Machine-learning estimates, not calculations

ML-predicted r2SCAN+rVV10 predicts that the Ti6O(0001) (P-31c)/Ag2SeO4(001) (Fddd) interface (remark: this method failed a lab check: work of separation) has an ideal work of separation of 6.6 J m⁻².
ML-predicted r2SCAN+rVV10 gives the LuPd(100) (Pm-3m)/ZrRu(100) (Pm-3m) interface an ideal work of separation of 5.63 J m⁻².
ML-predicted r2SCAN+rVV10 predicts that the HoTl(111) (Pm-3m)/Ta3AlC2(0001) (P6_3/mmc) interface has an ideal work of separation of 3.27 J m⁻².
ML-predicted r2SCAN+rVV10 gives the CoPt(101) (P4/mmm)/AlInAs2(100) (P-4m2) [zincblende (110)] interface (remark: this method failed a lab check: work of separation) an ideal work of separation of 2.11 J m⁻².